Surrogate-model predictions

{"formula": "Fddd Ag2SO4(011) on Pnma BaH2(100)", "xc": "ML-estimated r2SCAN+rVV10", "interface separation energy [J/m^2]": 1.56}
{"formula": "TaC(100)/Cd(101̄1) interface", "xc": "ML-estimated r2SCAN+rVV10", "interface separation energy [J/m^2]": 1.2}
{"formula": "I-42d CaGeN2(001) on Fm-3m HgF2(100)", "xc": "ML-estimated r2SCAN+rVV10", "interface separation energy [J/m^2]": 2.94}
{"formula": "NiAl(110)/OsB₂(110) (ruthenium diboride type)", "xc": "ML-estimated r2SCAN+rVV10", "remark": "this method has passed no lab check, and failed one on pairs that react", "work of interfacial separation per unit area [J/m^2]": 3.46}